Estimated by a model fitted to DFT

m-zirconium oxide, carbon-for-oxygen substitution neighboring a cadmium-for-zirconium substitution (C_O–Cd_Zr) by surrogate HSE06 hybrid DFT (remark: shallow levels aren't counted) => (2+/1+) charge transition level below the CBM 1.81 eV
beta-gallia (space group C2/m), tantalum-for-gallium substitution neighboring the lithium interstitial (Ta_Ga–Li_i) by estimated HSE06 hybrid DFT (remark: shallow levels aren't counted) => (2+/1+) charge transition level below the CBM 0.8 eV
c-indium sesquioxide, vacant indium site neighboring the oxygen self-interstitial (Va_In–O_i) by estimated HSE06 hybrid DFT (remark: shallow levels aren't counted) => (0/1-) charge transition level below the CBM 0.56 eV
antiferrodistortive strontium titanium oxide, aluminum-for-titanium substitution neighboring a magnesium-for-strontium substitution (Al_Ti–Mg_Sr) by surrogate HSE06 hybrid DFT (remark: shallow levels aren't counted) => (1+/1-) charge transition level below the CBM 2.94 eV
hexagonal lanthanum(III) oxide, aluminum-for-lanthanum substitution neighboring a silicon-for-lanthanum substitution (Al_La–Si_La) by ML-HSE06 hybrid DFT (remark: shallow levels aren't counted) => (1+/1-) charge transition level below the CBM 0.66 eV
sinoite (disilicon dinitride oxide), aluminum-for-silicon substitution neighboring a phosphorus-for-nitrogen substitution (Al_Si–P_N) by ML-predicted HSE06 hybrid DFT (remark: shallow levels aren't counted) => (3+/1+) charge transition level below the CBM 5.95 eV
rutile titania (space group P4_2/mnm), iron-for-titanium substitution neighboring a magnesium-for-titanium substitution (Fe_Ti–Mg_Ti) by estimated HSE06 hybrid DFT (remark: shallow levels aren't counted) => (2-/3-) charge transition level below the CBM 2.28 eV
w-aluminium nitride, oxygen-for-nitrogen substitution neighboring an antimony-for-aluminum substitution (O_N–Sb_Al) by ML-predicted HSE06 hybrid DFT (remark: shallow levels aren't counted) => (1+/1-) charge transition level below the CBM 1.16 eV
CuAu-I ordered InGaAs2 (space group P-4m2), antimony-for-indium substitution neighboring a tantalum-for-indium substitution (Sb_In–Ta_In), compositionally ordered alloy by ML-estimated HSE06 hybrid DFT (remark: shallow levels aren't counted) => (3+/2+) charge transition level below the CBM 0.57 eV
h-boron nitride, gallium-for-boron substitution neighboring the fluorine interstitial (Ga_B–F_i) by ML-predicted HSE06 hybrid DFT (remark: shallow levels aren't counted) => (1+/1-) charge transition level below the CBM 4.4 eV
4H-SiC (space group P63mc), Mg on C's site next to vanadium (V, which isn't a vacancy) on Si's site by surrogate HSE06 hybrid DFT (remark: shallow levels aren't counted) => donor ionization energy (1+/0) 2.17 eV
HfSiO4 (space group I41/amd), Na on Hf's site next to Ti on Hf's site by ML-HSE06 hybrid DFT (remark: shallow levels aren't counted) => donor ionization energy (1+/0) 6.81 eV
zinc-blende indium(III) phosphide, sulfur-for-phosphorus substitution neighboring a titanium-for-indium substitution (S_P–Ti_In) by estimated HSE06 hybrid DFT (remark: shallow levels aren't counted) => (2+/1+) charge transition level below the CBM 0.95 eV
α-Al2O3 (space group R-3c), Ni on Al's site next to interstitial H by ML-predicted HSE06 hybrid DFT (remark: shallow levels aren't counted) => donor ionization energy (1+/0) 6.87 eV
diamond cubic elemental silicon (space group Fd-3m), substitutional calcium neighboring substitutional sodium (Ca_Si–Na_Si) by surrogate HSE06 hybrid DFT (remark: shallow levels aren't counted) => donor ionization energy (1+/0) 0.88 eV
wurtzite GaN (space group P63mc), vacancy of Ga next to interstitial Na by estimated HSE06 hybrid DFT (remark: shallow levels aren't counted) => donor ionization energy (1+/0) 2.49 eV
alpha-quartz SiO2 (space group P3221), Ge on Si's site next to Na on Si's site by ML-estimated HSE06 hybrid DFT (remark: shallow levels aren't counted) => (2+/1+) charge transition level below the CBM 7.47 eV
zinc-blende SiGe, phosphorus-for-silicon substitution neighboring the lithium interstitial (P_Si–Li_i), compositionally ordered alloy by ML-HSE06 hybrid DFT (remark: shallow levels aren't counted) => (2+/0) charge transition level below the CBM 0.28 eV
wurtzite zinc(II) oxide (space group P6_3mc), tin-for-zinc substitution neighboring the zinc self-interstitial (Sn_Zn–Zn_i) by ML-estimated HSE06 hybrid DFT (remark: shallow levels aren't counted) => (4+/2+) charge transition level below the CBM 1.08 eV
2H-WSe2 (space group P63/mmc), Re on W's site next to Si on Se's site by ML-estimated HSE06 hybrid DFT (remark: shallow levels aren't counted) => donor ionization energy (1+/0) 1.37 eV
β-trisilicon tetranitride, beryllium-for-silicon substitution neighboring a lithium-for-silicon substitution (Be_Si–Li_Si) by estimated HSE06 hybrid DFT (remark: shallow levels aren't counted) => (0/1-) charge transition level below the CBM 4.83 eV
monoclinic hafnium dioxide, barium-for-hafnium substitution neighboring the carbon interstitial (Ba_Hf–C_i) by surrogate HSE06 hybrid DFT (remark: shallow levels aren't counted) => (0/1-) charge transition level below the CBM 2.31 eV
zinc-blende GaAs (space group F-43m), Fe on Ga's site next to Te on As's site by ML-HSE06 hybrid DFT (remark: shallow levels aren't counted) => donor ionization energy (1+/0) 1.24 eV
sphalerite (zinc(II) sulfide), beryllium-for-zinc substitution neighboring a tantalum-for-zinc substitution (Be_Zn–Ta_Zn) by surrogate HSE06 hybrid DFT (remark: shallow levels aren't counted) => donor ionization energy (1+/0) 0.5 eV
ceria (CeO₂) (space group Fm3̄m, cubic), cerium vacancy complexed with iron substituting for cerium by estimated HSE06 hybrid DFT (remark: shallow levels aren't counted) => (4-/5-) charge transition level below the CBM 1.2 eV
cubic diamond (carbon), hydrogen interstitial neighboring the potassium interstitial (H_i–K_i) by surrogate HSE06 hybrid DFT (remark: shallow levels aren't counted) => donor ionization energy (1+/0) 2.96 eV
tetragonal germanium oxide, antimony-for-germanium substitution neighboring the lithium interstitial (Sb_Ge–Li_i) by surrogate HSE06 hybrid DFT (remark: shallow levels aren't counted) => (2+/0) charge transition level below the CBM 0.09 eV
rutile SnO2 (space group P42/mnm), Cd on Sn's site next to P on Sn's site by ML-HSE06 hybrid DFT (remark: shallow levels aren't counted) => donor ionization energy (1+/0) 2.22 eV